Estimates for ideal, clean interfaces

We ran surrogate r2SCAN+rVV10 on Fm-3m TiN(100) on I4/mcm Zr2Si(211) and found that its work of separation is 2.36 J/m².

We ran surrogate r2SCAN+rVV10 on Fm-3m Cu (100)/Ama2 Sr<sub>2</sub>SnS<sub>4</sub> (010) (remark: this method failed a lab check: work of separation) and found that its work of separation is 0.91 J/m².

When R-3m BaNiF6(10-10) on Cmcm CaSO4(010) is calculated with surrogate r2SCAN+rVV10, the work of separation is 0.56 J/m².

We ran surrogate r2SCAN+rVV10 on I4/mcm KInTe<sub>2</sub> (100)/R-3m KSmS<sub>2</sub> (0001) and found that its work of separation is 0.26 J/m².

We ran surrogate r2SCAN+rVV10 on Fm-3m ZrN (100)/I4/mmm Ca<sub>4</sub>P<sub>2</sub>O (001) (remark: this method failed a lab check: work of separation) and found that its work of separation is 0.91 J/m².

We ran surrogate r2SCAN+rVV10 on P6/mmm YGa<sub>2</sub> (0001)/Pnma Ru<sub>2</sub>Si (100) and found that its work of separation is 4.25 J/m².

We ran surrogate r2SCAN+rVV10 on I-42m Cu<sub>2</sub>CdSnTe<sub>4</sub> (001)/P-4m2 HgCdTe<sub>2</sub> (001) [zincblende (100)] and found that its work of separation is 0.4 J/m².

We ran surrogate r2SCAN+rVV10 on Pm-3n Mo<sub>3</sub>Ge (111)/Fm-3m SrF<sub>2</sub> (111) (remark: this method failed a lab check: work of separation) and found that its work of separation is 1.42 J/m².

We ran surrogate r2SCAN+rVV10 on Pm-3m ThRh<sub>3</sub> (110)/P6/mmm LaGa<sub>2</sub> (10-11) and found that its work of separation is 3.68 J/m².

When P4/mmm CoPt (001)/Fm-3m NaI (110) is calculated with surrogate r2SCAN+rVV10 (remark: this method failed a lab check: work of separation), the work of separation is 0.91 J/m².

When P6/mmm NdGa<sub>2</sub> (10-12)/F-43m CdSe (110) is calculated with surrogate r2SCAN+rVV10 (remark: this method failed a lab check: work of separation), the work of separation is 1.45 J/m².

When Fm-3m LaH<sub>2</sub> (111)/P4<sub>2</sub>/mnm Ti<sub>2</sub>N (110) is calculated with surrogate r2SCAN+rVV10, the work of separation is 2.02 J/m².